Output of a DFT surrogate for real and hypothetical materials (not first-principles results).

When a-ZrO2-Bi2O3-HfO2 (21.2 mol% HfO2 and 17.6 mol% Bi2O3, balance ZrO2) is calculated with ML-r2SCAN+rVV10 (remark: a learned potential made the glass), the formation energy is -3.04 eV/atom.
When a-ZrO2-La2O3 (29 mol% La2O3, balance ZrO2) is calculated with ML-r2SCAN+rVV10 (remark: a learned potential made the glass), the formation energy is -3.73 eV/atom.
We ran ML-r2SCAN+rVV10 on a-Se8Si11Te81 (remark: a learned potential made the glass) and found that its formation energy is 0.05 eV/atom.
We ran ML-r2SCAN+rVV10 on amorphous Al33Hf32La20Zr15 oxynitride with 19% N (remark: a learned potential made the glass) and found that its formation energy is -3.16 eV/atom.
We ran ML-r2SCAN+rVV10 on a-Si0.64Al0.21Sr0.15OxNy (N/(N+O) = 0.39) (remark: a learned potential made the glass) and found that its formation energy is -2.30 eV/atom.
When amorphous In51Sb49 oxide is calculated with ML-r2SCAN+rVV10 (remark: a learned potential made the glass), the formation energy is -1.68 eV/atom.
When a-Al0.5Si0.45Zr0.05OxNy (N/(N+O) = 0.44) is calculated with ML-r2SCAN+rVV10 (remark: a learned potential made the glass), the formation energy is -2.23 eV/atom.
When a-Ta2O5-In2O3-La2O3 (42 mol% In2O3 and 7 mol% La2O3, balance Ta2O5) is calculated with ML-r2SCAN+rVV10 (remark: a learned potential made the glass), the formation energy is -2.69 eV/atom.
We ran ML-r2SCAN+rVV10 on amorphous Te83V17 oxide (remark: a learned potential made the glass) and found that its formation energy is -1.36 eV/atom.
When amorphous In7Zr6S87 is calculated with ML-r2SCAN+rVV10 (remark: a learned potential made the glass), the formation energy is -0.18 eV/atom.
When amorphous Si49Al29Hf22 oxide is calculated with ML-r2SCAN+rVV10 (remark: a learned potential made the glass), the formation energy is -3.17 eV/atom.
When a-N17Ti59Zr24 is calculated with ML-r2SCAN (remark: a learned potential made the glass), the formation energy is -0.51 eV/atom.
We ran ML-r2SCAN+rVV10 on a-HfO2-ZrO2-Ta2O5 (24.1 mol% ZrO2 and 4.7 mol% Ta2O5, balance HfO2) (remark: a learned potential made the glass) and found that its formation energy is -3.65 eV/atom.
We ran ML-r2SCAN+rVV10 on amorphous Hf39Ta37La24 oxide (remark: a learned potential made the glass) and found that its formation energy is -3.50 eV/atom.
When a-Hf9Te91 is calculated with ML-r2SCAN+rVV10 (remark: a learned potential made the glass), the formation energy is -0.02 eV/atom.
We ran ML-r2SCAN+rVV10 on a-Si0.93La0.03Al0.04OxNy (N/(N+O) = 0.62) (remark: a learned potential made the glass) and found that its formation energy is -1.74 eV/atom.